Calculated results with some random noise added

[approximate hybrid DFT (HSE06)] α-Al₂O₃, complex of an O vacancy defect and an Y substitutional on Al (remark: a lower state of Y_Al–v_O(+3) may be missing): trap level Et − Ev (3+/2+) = -0.11 eV
[approximate hybrid DFT (HSE06)] quartz-type GeO₂, complex of a Ge vacancy defect and a Hf substitutional on Ge (remark: Hf_Ge–v_Ge(-2) can rearrange into a lower defect; Hf_Ge–v_Ge(-4) may not be converged): trap level Et − Ev (2-/4-) = 4.59 eV